Ti10Ag2Bi3Sb3 in P3m1 / ML-DFT (r2SCAN) / colour CIELAB (L*): 73.8
Ba2Zn4CaSi3 in R-3m / ML-DFT (r2SCAN) / colour CIELAB (L*): 72.8
PaB12 in I-43m / ML-DFT (r2SCAN) / colour CIELAB (L*): 68.3
MgScGa2RuAu3 in P4mm / ML-DFT (r2SCAN) / colour CIELAB (L*): 79.5